Surrogate-model predictions

## orthorhombic In4Te3(010)/cubic RbHgF3(110) junction
estimated r2SCAN+rVV10 results
work of separation: 0.7 J/m²